## LaSmO3 (P-3m1)
ML-DFT-r2SCAN results
infrared intensity sum: 4409 km/mol

## La3PS6 (Cmc2_1)
ML-r²SCAN+rVV10 and r²SCAN results
infrared intensity sum: 4284 km/mol

## CaAl2O2(OH)4 (C2/c)
ML-DFT-r2SCAN results
infrared intensity sum: 8507 km/mol

## K2Cu2GeSe4 (P2/c)
ML-DFT-r2SCAN results
infrared intensity sum: 1025 km/mol

## CrNO4 (Imma)
ML-r²SCAN+U and HSE06 results
infrared intensity sum: 4976 km/mol

## Hf15SiO32 (P-4m2)
ML-PBEsol+U results
infrared intensity sum: 36962 km/mol

## C24H34N4O6 (P-1)
ML-DFT-r2SCAN results
infrared intensity sum: 12857 km/mol

## CoCr2GeO6 (R3)
ML-r²SCAN+U and HSE06 results
infrared intensity sum: 7654 km/mol

## Y5ReAgSe9S (P-1)
ML-DFT-r2SCAN results
infrared intensity sum: 5061 km/mol

## BaSnCl4 (P4/nmm)
ML-r²SCAN+rVV10 and r²SCAN results
infrared intensity sum: 1499 km/mol

## Zn3P2S8 (I-4m2)
ML-r²SCAN+rVV10 and r²SCAN results
infrared intensity sum: 4195 km/mol

## NaLi2MgH5 (P31m)
ML-DFT-r2SCAN results
infrared intensity sum: 12839 km/mol

## CoP2O7 (Fdd2)
ML-r²SCAN+U and HSE06 results
infrared intensity sum: 9933 km/mol

## antiperovskite Mg3SbN
ML-DFT-r2SCAN results
infrared intensity sum: 4852 km/mol

## RbLi6OsO6 (R-3m)
ML-DFT-r2SCAN results
infrared intensity sum: 8700 km/mol

## LuSc3O6 (Pcca)
ML-r²SCAN+rVV10 and r²SCAN results
infrared intensity sum: 10291 km/mol

## BaCaZnSbAs (Cmc2_1)
ML-r²SCAN+rVV10 and r²SCAN results
infrared intensity sum: 1332 km/mol

## Mg2(SeO3)F2 (Pnma)
ML-DFT-r2SCAN results
infrared intensity sum: 3320 km/mol

## Ca3AlRhO6 (R-3c)
ML-DFT-r2SCAN results
infrared intensity sum: 7198 km/mol

## CsInS (P4_2mc)
ML-r²SCAN+rVV10 and r²SCAN results
infrared intensity sum: 721 km/mol

## Ca4As2Te (I-42d)
ML-r²SCAN+rVV10 and r²SCAN results
infrared intensity sum: 2544 km/mol

## SrYAgTe3 (Cmcm)
ML-r²SCAN+rVV10 and r²SCAN results
infrared intensity sum: 1194 km/mol

## La2MnPtO5 (Pca2_1)
ML-r²SCAN and HSE06 results
infrared intensity sum: 7619 km/mol

## SnAs4Se8 (F-43m)
ML-r²SCAN+rVV10 and r²SCAN results
infrared intensity sum: 4469 km/mol

## AcPdIrO6 (P-31c)
ML-r²SCAN and HSE06 results
infrared intensity sum: 7548 km/mol

## Hf3Ni4Bi2Ge2 (I-42m)
ML-DFT-r2SCAN results
infrared intensity sum: 2281 km/mol

## BiIrTe (P213)
ML-DFT-r2SCAN results
infrared intensity sum: 586 km/mol

## AcS2 (P2_1/c)
ML-DFT-r2SCAN results
infrared intensity sum: 1126 km/mol

## Sb14B19N19Te14S7 (P3)
ML-r²SCAN+rVV10 and r²SCAN results
infrared intensity sum: 12784 km/mol

## CaCN2 (R-3m)
ML-DFT-r2SCAN results
infrared intensity sum: 3970 km/mol

## K3InS3 (C2/m)
ML-r²SCAN and PBEsol+U results
infrared intensity sum: 1433 km/mol

## SrSCl (Cmce)
ML-DFT-r2SCAN results
infrared intensity sum: 507 km/mol